CeNa2Te4Y (space group P2/m) by ML-HSE06+D3 -> predicted band-gap energy 2.16 eV